| Compound | Symmetry | Case | Functional | Result |
|---|---|---|---|---|
| ScZr5Be2B10 | Amm2 | (100) surface | ML-RPBE | DFT (RPBE) adsorption energy for O* -2.46 eV |
| AlInSe₃ | R-3, #148 | (0001) slab | an ML model of the study of adsorption in HSE06 (starting from r2SCAN's structures) | HSE06 adsorption energy of OH 1.78 eV |
| Ca₆SbSi₂ | Immm, #71 | (011) slab | an ML model of the study of adsorption in HSE06 (starting from r2SCAN's structures) | Cl adsorption energy (HSE06) -2.99 eV |
| Ta2CuAu | P4mm | (001) surface | an ML model of the study of adsorption in HSE06 (starting from r2SCAN's structures) | Cl adsorption energy (HSE06) -1.17 eV |
| C₃CaN₇V₈Y | P2/m, #10 | (100) slab | ML-RPBE | DFT (RPBE) adsorption energy for O* -0.58 eV |
| Ca₂CuIn₈ | P4/mmm, #123 | (211) slab | ML-DFT-r2SCAN | COOH adsorption energy (r2SCAN) -1.26 eV |
| C₂InTaZr₂ | P6₃/mmc, #194 | (20-21) slab | ML-DFT-r2SCAN | H₂O adsorption energy (r2SCAN) -1.18 eV |
| B₃Co₇Dy₂ | P6/mmm, #191 | (11-21) slab | ML-DFT-r2SCAN | E_ads(F) from r2SCAN -2.22 eV |
| MnNbS4 | P2/m | (310) surface | ML-RPBE | RPBE-calculated adsorption energy E_ads for HCOO -0.24 eV |
| ordered CaTe₀.₂S₀.₈ | I4/mmm, #139 | (110) slab | an ML model of the study of adsorption in HSE06 (starting from r2SCAN's structures) | C adsorption energy (HSE06) 4.80 eV |
| ruthenium monosilicide | Pnma, #62 | (301) slab | an ML model of the study of adsorption in HSE06 (starting from r2SCAN's structures) | H adsorption energy (HSE06) -0.54 eV |
| yttrium hexaboride | Pm-3m, #221 | (100) slab | ML-RPBE | RPBE-calculated adsorption energy E_ads for CO -1.49 eV |
| As₃BiCu₂Sb | R3m, #160 | (11-20) slab | an ML model of the study of adsorption in HSE06+D4 (starting from r2SCAN+rVV10's structures) | E_ads of HCOO (HSE06+D4) -1.24 eV |
| Se₄Y₃ | R-3m, #166 | (0001) slab | ML-DFT-r2SCAN | H₂O adsorption energy (r2SCAN) -0.56 eV |
| In3Ga3Ag8Au2 | Pca21 | (110) surface | an ML model of the study of adsorption in HSE06+D4 (starting from r2SCAN's structures) | E_ads of CO (HSE06+D4) -0.40 eV |
| Ga₂SiTa₅ | I4/mcm, #140 | (001) slab | an ML model of the study of adsorption in HSE06 (starting from r2SCAN's structures) | O adsorption energy (HSE06) -3.01 eV |